Rough figures, taken from calculations and perturbed at random

zinc-blende CdTe (space group F-43m), F occupying one Te site in the first coordination shell of a single Cd vacancy by approximate HSE06 -> reaction energy gain for F_Te(+1) + v_Cd(0) → F_Te–v_Cd(+1) 0.7 eV